1. amorphous Al32Mo29B25Si14 oxide: ML-r²SCAN with HSE06's shift (remark: a learned potential made the glass; this method failed a lab check) predicted optical band gap (Tauc) 4.32 eV